PdGa (P63/mmc), (10-10) surface | ML-r²SCAN | work function 4.4 eV
RhPdBaSi$_{2}$ (P4/nmm, #129), (1 0 3) face | ML-r²SCAN | work function 3.3 eV
Rh$_{2}$BaSb$_{2}$ (P4/nmm, #129), (1 0 3) face | ML-r²SCAN | work function 3.6 eV
Sc$_{10}$Np$_{3}$Te$_{6}$As$_{4}$Se$_{8}$ (I4mm, #107), (1 1 2) face | ML-r2SCAN+rVV10 | work function 4.4 eV